These calculated values have been blurred a little, so none is exact

Calculations on a complex of S in place of one N atom and a V_Al vacancy in wurtzite AlN in P63mc with approximate HSE06 (remark: S_N–v_Al can rearrange into a lower defect; v_Al can rearrange into a lower defect) yield an association energy for S_N(+1) + v_Al(-2) → S_N–v_Al(-1) of 3.52 eV.